# Output of a DFT surrogate for possibly hypothetical materials (not first-principles results)

With ML-r²SCAN, we obtain for BaNH (space group Pnma) an isochoric specific heat at 298 K of 0.38 J/(g K).
With ML-r²SCAN, we obtain for Mg2 Ni1 S15 Sc1 Sm7 (space group P-1, triclinic) a transverse sound speed of 2.7 km/s.
Calculations on Ta2B/SiGe (001) with ML-r²SCAN with HSE06 band edges (remark: this method failed a lab check) yield a hole barrier of 0.5 eV.
Calculations on CaCu2Y2 (space group C2/m) with ML-r²SCAN yield an absorption of a small sphere in water (400 to 700 nm) of 32 μm²/μm³.
With ML-HSE, we obtain for As8 Ge8 N1 P7 Zn8 (space group R3, rhombohedral) a volume of 21 Å³/atom.
Calculations on Bi2 La4 Sb1 Se9 Y8 (space group I4/mmm, tetragonal) with ML-r²SCAN+rVV10 yield a transverse sound speed of 2.4 km/s.
With ML-r²SCAN shifted to the HSE06 gap, we obtain for Ca1 Fr1 N3 O6 (space group R3, rhombohedral) a refractive index at 589 nm (across c) of 1.7.
Calculations on K2 Li2 S4 Si1 (space group Fddd, orthorhombic) with ML-r²SCAN yield a zero point energy of 45 meV/atom.
With ML-r²SCAN, we obtain for Ni3 Os1 Rh2 Zr3 (space group P2/m, monoclinic) a density of 10 g/cm³.
Calculations on Au5Ta2Al2 (space group C2/m) with ML-r²SCAN yield a density of 15 g/cm³.
With ML-r²SCAN+rVV10, we obtain for Ba1 In12 Ra2 Te21 (space group P-1, triclinic) a distance to the next valence band of 0.02 eV.
Calculations on Rb1 S6 Tl3 U2 (space group C2/m, monoclinic) with ML-r²SCAN+rVV10 yield a magnetic moment of 0.18 μB/atom.
Calculations on Ag1 Ba2 Ga1 Se5 (space group Cmc2_1, orthorhombic) with ML-r²SCAN+rVV10 yield a transverse sound speed of 1.6 km/s.
Calculations on Al1 Ba1 F7 Zn1 (space group P2_1/c, monoclinic) with ML-r²SCAN yield a distance to the next conduction band of 1.0 eV.
Calculations on C substituting for As in zinc diarsenide (space group P2_1/c, monoclinic) with ML-DD-RSH-CAM (remark: further charges may be stable) yield a transition level below conduction band (0/-1) of 0.9 eV.
With ML-r²SCAN, we obtain for In5 Pt3 Sn1 (space group C2/c, monoclinic) a cohesive energy of 4.2 eV/atom.
With ML-r²SCAN, we obtain for the (201) face of Ga6 O12 Rh1 (space group Cmme, orthorhombic) (from the bulk band edges) an electron affinity of 6.7 eV.
Calculations on Cu4 La1 Zn1 (space group F-43m, cubic) with ML-r²SCAN yield a colour CIELAB (L*) of 83.
With ML-r²SCAN, we obtain for P4 Sc3 Ti1 (space group Cmmm, orthorhombic) a vibrational free energy (298 K) of 15 meV/atom.
With ML-r²SCAN, we obtain for Ba4 Bi3 Nd3 O18 Y2 (space group P2_1, monoclinic) (at 300 K) a median lifetime (heat carriers) of 7 ps.
With ML-r²SCAN+rVV10, we obtain for Ba2 O5 W1 (space group Pnma, orthorhombic) a Debye temperature of 347 K.
Calculations on NbB2 (10-11) [P6/mmm]/BeTe (110) [F-43m] with ML-r²SCAN+rVV10 with HSE06 band edges (remark: this method failed a lab check) yield a hole barrier of 1.1 eV.
Calculations on CdGeAs2 (space group P-4m2) with ML-r²SCAN+rVV10 yield a vibrational free energy (100 K) of 22 meV/atom.
Calculations on In5 Pt3 Y2 (space group Cmc2_1, orthorhombic) with ML-r²SCAN yield a mean sound speed of 2.0 km/s.